Estimated by a model fitted to DFT

ML-estimated r2SCAN+rVV10 gives a film of Pb(111) on RbTbSe2(10-14) (remark: this method failed a lab check: work of separation) an ideal work of separation of 0.4 J/m^2.